Rough figures, taken from calculations and perturbed at random

approximate DFT-HSE06 predicts that B on Si's site next to O on N's site in Si2N2O in Cmc21 has a complex binding energy ((B$_{Si}$-O$_{N}$)[2-] from B$_{Si}$[-] + O$_{N}$[-], positive if bound) of -0.26 eV.

approximate DFT-HSE06 gives the complex formed by a Sc substitutional on Mg and H in an interstitial position (Sc$_{Mg}$–H$_{i}$) in MgO a complex binding energy ((Sc$_{Mg}$-H$_{i}$)[0] from Sc$_{Mg}$[+] + H$_{i}$[-], positive if bound) of 1.1 eV.

approximate DFT-HSE06 predicts that the complex formed by a Zr substitutional on Ga and a vacancy on the O sublattice (Zr$_{Ga}$–V$_{O}$) in monoclinic Ga$_{2}$O$_{3}$ has a complex binding energy ((Zr$_{Ga}$-V$_{O}$)[+] from Zr$_{Ga}$[+] + V$_{O}$[0], positive if bound) of -0.38 eV.

approximate DFT-HSE06 gives F on O's site next to N on O's site in HfSiO4 in I41/amd a complex binding energy ((F$_{O}$-N$_{O}$)[2+] from F$_{O}$[+] + N$_{O}$[+], positive if bound) of -0.14 eV.

approximate DFT-HSE06 gives the complex formed by a Ca substitutional on Y and a Hf substitutional on Y (Ca$_{Y}$–Hf$_{Y}$) in cubic O$_{3}$Y$_{2}$ a complex binding energy (neutral pair from neutral constituents, positive if bound) of 4.62 eV.

approximate DFT-HSE06 gives Mg on Zn's site next to Si on Zn's site in wurtzite ZnO in P63mc a complex binding energy ((Mg$_{Zn}$-Si$_{Zn}$)[2+] from Mg$_{Zn}$[0] + Si$_{Zn}$[2+], positive if bound) of 0.14 eV.

approximate DFT-HSE06 predicts that the complex formed by a vacancy on the O sublattice and a vacancy on the O sublattice (V$_{O}$–V$_{O}$) in cuprite (Cu$_{2}$O) has a complex binding energy ((V$_{O}$-V$_{O}$)[0] from V$_{O}$[0] + V$_{O}$[0], positive if bound) of 0.12 eV.

approximate DFT-HSE06 gives C on O's site next to S on O's site in monoclinic HfO2 in P21/c (remark: a level of C_O–S_O may be missing) a complex binding energy (Fermi energy at mid-gap, positive if bound) of 2.18 eV.

approximate DFT-HSE06 gives the complex formed by a Sn substitutional on Si and the O self-interstitial (Sn$_{Si}$–O$_{i}$) in α-quartz O$_{2}$Si in P3$_{2}$21 a complex binding energy ((Sn$_{Si}$-O$_{i}$)[2+] from Sn$_{Si}$[0] + O$_{i}$[+] + h⁺, positive if bound) of 0.96 eV.

approximate DFT-HSE06 predicts that the complex formed by a Mo substitutional on W and a vacancy on the W sublattice (Mo$_{W}$–V$_{W}$) in 2H-Se$_{2}$W in P6$_{3}$/mmc has a complex binding energy ((Mo$_{W}$-V$_{W}$)[3-] from Mo$_{W}$[0] + V$_{W}$[3-], positive if bound) of 0.51 eV.

approximate DFT-HSE06 gives the complex formed by a Ca substitutional on Al and a Si substitutional on Al (Ca$_{Al}$–Si$_{Al}$) in AlN a complex binding energy ((Ca$_{Al}$-Si$_{Al}$)[+] from Ca$_{Al}$[0] + Si$_{Al}$[+], positive if bound) of -0.03 eV.

approximate DFT-HSE06 predicts that the complex formed by Bi on a lattice site and H in an interstitial position (Bi$_{Si}$–H$_{i}$) in Si has a complex binding energy (Fermi energy at the conduction band edge, positive if bound) of 1.29 eV.

approximate DFT-HSE06 gives the complex formed by a F substitutional on O and a Si substitutional on In (F$_{O}$–Si$_{In}$) in bixbyite In$_{2}$O$_{3}$ a complex binding energy (neutral pair from neutral constituents, positive if bound) of 0.2 eV.

approximate DFT-HSE06 predicts that the complex formed by a F substitutional on O and a vacancy on the O sublattice (F$_{O}$–V$_{O}$) in bromellite (BeO) has a complex binding energy ((F$_{O}$-V$_{O}$)[+] from F$_{O}$[+] + V$_{O}$[0], positive if bound) of 0.04 eV.

approximate DFT-HSE06 predicts that the complex formed by a F substitutional on O and a vacancy on the O sublattice (F$_{O}$–V$_{O}$) in theta-Al$_{2}$O$_{3}$ in C2/m has a complex binding energy ((F$_{O}$-V$_{O}$)[+] from F$_{O}$[+] + V$_{O}$[0], positive if bound) of 0.37 eV.

approximate DFT-HSE06 gives the complex formed by a Ca substitutional on Ga and a Sc substitutional on Ga (Ca$_{Ga}$–Sc$_{Ga}$) in GaN a complex binding energy ((Ca$_{Ga}$-Sc$_{Ga}$)[+] from Ca$_{Ga}$[+] + Sc$_{Ga}$[0], positive if bound) of 0.19 eV.